Neural-network predictions for possibly hypothetical materials

| Crystal | Space group | Functional | Result |
|---|---|---|---|
| intermetallic DyCu4Zn8 | #139 | ML-r²SCAN | Poisson's coefficient ν 0.328 |
| cubic YSb(100) on top of rhombohedral CdCN2(01-12) | - | ML-r²SCAN+rVV10 | shortest interfacial contact distance 2.37 Å |